Wherever a method is named below, the value is a machine-learned estimate of what it would give, not a calculation or measurement. Some random noise has been added.

In the case of the complex formed when the H interstitial joins the ZnV complex in germanium (remark: all defects neutral), the incremental interstitial binding energy from ML-estimated HSE06 is about 2.19 eV.
Within the ML-estimated HSE06 approximation, the pair binding energy for Re occupying one Si site immediately neighbouring Se on the Ge sublattice in SiGe, ordered as zinc blende (the real alloy is random) (remark: all defects neutral) takes the value 1.8 eV.
In this work, the total association energy (energy released when the vacancy and all dopants come together, all species neutral) for the CZnV cluster in Si (Fd-3m) at the ML-estimated HSE06 level is 2.4 eV.
If you need the association energy (energy released on pairing, with all species neutral) for an interstitial Fe atom in the first coordination shell of a single Fe interstitial in Ge, ML-estimated HSE06 gives about 1.7 eV.
